{"compound": "I4/mcm Zr2Ni(101) on Pca21 HfO2(110)", "method": "ML-r2SCAN+rVV10 with HSE06 band edges", "remark": "this method failed a lab check", "n-SBH [eV]": 1.54}
{"compound": "orthorhombic NbB(001) on top of cubic SrS(100), fit 2", "method": "ML-r2SCAN+rVV10 with HSE06 band edges", "remark": "this method failed a lab check", "n-SBH [eV]": 0.52}
{"compound": "tetragonal Hf3Ge(100) on top of cubic BaSnO3(110)", "method": "ML-r2SCAN+rVV10 with HSE06 band edges", "remark": "this method failed a lab check", "n-SBH [eV]": -0.78}
{"compound": "orthorhombic Ru5Si3(010) on top of trigonal BaMg2As2(0001)", "method": "ML-r2SCAN+rVV10 with HSE06 band edges", "remark": "this method failed a lab check", "n-SBH [eV]": 0.46}
{"compound": "tetragonal MoO2(100) on top of trigonal La2O2Se(0001)", "method": "ML-r2SCAN+rVV10 with HSE06 band edges", "remark": "this method failed a lab check", "n-SBH [eV]": 2.42}
{"compound": "rhombohedral Sb(0001) on top of chalcopyrite AgGaTe2(101)", "method": "ML-r2SCAN+rVV10 with HSE06 band edges", "remark": "this method failed a lab check", "n-SBH [eV]": 0.50}
{"compound": "cubic NiMnSb(111) on top of orthorhombic SrSnO3(010)", "method": "ML-r2SCAN+rVV10 with HSE06 band edges", "remark": "this method failed a lab check", "n-SBH [eV]": 0.47}
{"compound": "cubic Ir(111) on top of cubic RuGe(100)", "method": "ML-r2SCAN+rVV10 with HSE06 band edges", "remark": "this method failed a lab check", "n-SBH [eV]": 0.31}
{"compound": "P4/mmm Ba2Nb5O9(001) on P213 RuGe(100)", "method": "ML-r2SCAN+rVV10 with HSE06 band edges", "remark": "this method failed a lab check", "n-SBH [eV]": 0.32}
{"compound": "P63/mmc V2AlC(0001) on I-42d ZnGeP2(101)", "method": "ML-r2SCAN+rVV10 with HSE06 band edges", "remark": "this method failed a lab check", "n-SBH [eV]": 1.16}
{"compound": "bcc Mo(110) on top of chalcopyrite CuAlTe2(110)", "method": "ML-r2SCAN+rVV10 with HSE06 band edges", "remark": "this method failed a lab check", "n-SBH [eV]": 1.08}
{"compound": "C15 YNi2(111) on top of rhombohedral GeTe(11-20)", "method": "ML-r2SCAN+rVV10 with HSE06 band edges", "remark": "this method failed a lab check", "n-SBH [eV]": 0.51}
{"compound": "P4/mmm CoPt(001) on Cm InGa3N4(010) [wurtzite (11-20)]", "method": "ML-r2SCAN+rVV10 with HSE06 band edges", "remark": "this method failed a lab check", "n-SBH [eV]": 0.39}
{"compound": "Fm-3m Al(110) on Pnma SrZrO3(001), fit 2", "method": "ML-r2SCAN+rVV10 with HSE06 band edges", "remark": "this method failed a lab check", "n-SBH [eV]": 0.96}
{"compound": "P-6m2 WC(10-10) on P63mc BeO(10-10)", "method": "ML-r2SCAN+rVV10 with HSE06 band edges", "remark": "this method failed a lab check", "n-SBH [eV]": 5.58}
{"compound": "tetragonal Hf3Te2(001) on top of cubic PbSe(100)", "method": "ML-r2SCAN+rVV10 with HSE06 band edges", "remark": "this method failed a lab check", "n-SBH [eV]": 0.00}
{"compound": "monoclinic Ni3Sn4(20-1) on top of PbFCl-type LaSF(001)", "method": "ML-r2SCAN+rVV10 with HSE06 band edges", "remark": "this method failed a lab check", "n-SBH [eV]": -0.07}
{"compound": "orthorhombic CuTe(001) on top of monoclinic Al2O3(100)", "method": "ML-r2SCAN+rVV10 with HSE06 band edges", "remark": "this method failed a lab check", "n-SBH [eV]": 3.41}
{"compound": "P3121 IrGe4(0001) on C2/m HgCdO2(100)", "method": "ML-r2SCAN+rVV10 with HSE06 band edges", "remark": "this method failed a lab check", "n-SBH [eV]": 0.07}
{"compound": "P-6m2 TaN(10-11) on I4/mmm Ba3In2O6(001)", "method": "ML-r2SCAN+rVV10 with HSE06 band edges", "remark": "this method failed a lab check", "n-SBH [eV]": -0.50}
{"compound": "bcc V(110) on top of hexagonal AlN(11-20)", "method": "ML-r2SCAN+rVV10 with HSE06 band edges", "remark": "this method failed a lab check", "n-SBH [eV]": 2.28}
{"compound": "fcc Ag(100) on top of rhombohedral NaNO3(0001)", "method": "ML-r2SCAN+rVV10 with HSE06 band edges", "remark": "this method failed a lab check", "n-SBH [eV]": 0.95}
{"compound": "cubic ScPt(110) on top of orthorhombic BaGeO3(001)", "method": "ML-r2SCAN+rVV10 with HSE06 band edges", "remark": "this method failed a lab check", "n-SBH [eV]": 0.33}
{"compound": "body-centered tetragonal In(101) on top of hexagonal K3Sb(10-10)", "method": "ML-r2SCAN+rVV10 with HSE06 band edges", "remark": "this method failed a lab check", "n-SBH [eV]": 0.08}
{"compound": "fcc Cu(111) on top of triclinic CaGe2O5(100)", "method": "ML-r2SCAN+rVV10 with HSE06 band edges", "remark": "this method failed a lab check", "n-SBH [eV]": 0.98}
{"compound": "hexagonal LiPd(10-11) on top of tetragonal PbTiO3(100)", "method": "ML-r2SCAN+rVV10 with HSE06 band edges", "remark": "this method failed a lab check", "n-SBH [eV]": 0.24}
{"compound": "cubic PtSn2(111) on top of orthorhombic Ag3PSe4(010)", "method": "ML-r2SCAN+rVV10 with HSE06 band edges", "remark": "this method failed a lab check", "n-SBH [eV]": 0.49}
{"compound": "CsCl-type ThTe(110) on top of orthorhombic Pb3O4(100)", "method": "ML-r2SCAN+rVV10 with HSE06 band edges", "remark": "this method failed a lab check", "n-SBH [eV]": -0.08}
{"compound": "monoclinic TaSe3(001) on top of cubic Bi4Si3O12(100)", "method": "ML-r2SCAN+rVV10 with HSE06 band edges", "remark": "this method failed a lab check", "n-SBH [eV]": 2.09}
{"compound": "Pm-3m LuMg(110) on Pca21 Bi2MoO6(120)", "method": "ML-r2SCAN+rVV10 with HSE06 band edges", "remark": "this method failed a lab check", "n-SBH [eV]": 0.13}
{"compound": "cubic Pd3Sn(111) on top of rock-salt MgO(100)", "method": "ML-r2SCAN+rVV10 with HSE06 band edges", "remark": "this method failed a lab check", "n-SBH [eV]": 3.97}
{"compound": "bcc Nb(110) on top of hexagonal SrP(10-10)", "method": "ML-r2SCAN+rVV10 with HSE06 band edges", "remark": "this method failed a lab check", "n-SBH [eV]": 0.15}